Formula & Space group & Method & Remark & Result \\
\hline
Ag-Mg-Pd compound Ag$_{2}$MgPd & Amm2, orthorhombic & ML-r2SCAN & probably metallic, and in good metals electrons carry most of the heat & minimal lattice thermal conductivity (k$_{min}$) 0.682 W/mK \\
amorphous Fe54Hf29Sc17 oxynitride with 16% N & - & ML-r2SCAN+rVV10 & a learned potential made the glass & average cation CN 5.36 \\